Estimated by a model fitted to DFT

YPt3(111)/TaS2(0001) junction
functional: ML-predicted r²SCAN+rVV10
interface separation energy: 2 J/m^2

hexagonal Co(10-10)/SnS2(0001) junction
functional: ML-predicted r²SCAN+rVV10
remark: this method failed a lab check: work of separation
interface separation energy: 1.8 J/m^2

TiH2(101)/NaCl(110) junction
functional: ML-predicted r²SCAN+rVV10
remark: this method failed a lab check: work of separation
interface separation energy: 0.4 J/m^2

P21/m HfSe3(10-1) on Fm-3m Xe(110)
functional: ML-predicted r²SCAN+rVV10
interface separation energy: 0.2 J/m^2

Co2FeAl(110)/GdTaO4(001) junction
functional: ML-predicted r²SCAN+rVV10
remark: this method failed a lab check: work of separation
interface separation energy: 1.1 J/m^2

ThSe2(001)/SiO2(100) (P43212) junction
functional: ML-predicted r²SCAN+rVV10
interface separation energy: 2.3 J/m^2

ScPt(110)/Y2C3(110) junction
functional: ML-predicted r²SCAN+rVV10
interface separation energy: 2 J/m^2

Ti2GaC(0001)/ScSi(001) junction
functional: ML-predicted r²SCAN+rVV10
interface separation energy: 3.2 J/m^2